Estimates, from a fitted model

# ML-estimated average atomic volume [Å^3]; ML-estimated thermal conductivity [W/(m K)]; ML-estimated heat of formation [eV/at.]
CsB3Se5 25.6 2.04 -0.50
cesium samarium bromide (Cs3SmBr6) 43.3 0.479 -2.2
GeRuO4 10.03 12.3 -1.5
Mn3Na2S4 20.8 2.35 -1.2
Nb2H10C4Cl8S3 16.62 1.68 -0.55
monoclinic Au4Co2LiO10F4 (space group C2/c, #15) 13.60 2.48 -0.8
Sr2Zn3Se2O2 18.60 2.25 -1.8
K2H6PtO6 10.57 1.46 -1.2
AgGdH2S2O9 11.91 1.22 -1.8
MoWO 12.64 17.6 -0.8
YbIn3B4O12 10.64 6.2 -2.6
PdClH10 11.10 2.40 0.01
CoMoH8Si2Rb2O4 12.80 1.14 -1.1
europium platinum aluminum silicide (EuPtAl4Si2) 18.78 15.1 -0.67
CsH12C3N2 10.26 1.63 -0.27
Ca5Au3O9F 13.58 2.07 -2.1
Zn36H5Co8 12.80 29.6 -0.11
C7H3Br2F2PN3 14.75 2.21 -0.15
Nb3SiO6 12.01 3.20 -2.6
calcium arsenide (CaAs2) 22.9 2.04 -0.77
Be3Zn4Si3SO12 11.87 6.3 -2.6
Sn4Zn8Dy16Ba17O57 15.13 1.37 -3.1
Fe2Ba4Se4I5 34.1 0.77 -1.6
Na2TeMoH6O10 11.23 1.28 -1.4
Au-Hg-Ho compound AuHgHo 21.6 15.0 -0.71
ScBe2RbO3F2 13.32 3.02 -3.4
AgSmTeS 25.8 0.79 -1.3
Ga3SbH9SCl4 (space group C2/c) 17.82 1.23 -0.49
Rb4Cl2O 33.5 0.90 -1.8
WNaCsH4O6 13.82 0.89 -1.7
CaAsNi 19.38 16.7 -0.9
cubic hafnium zirconium antimonide (Hf0.94Zr0.06Sb3) (space group Im-3, #204) 25.0 9.3 -0.44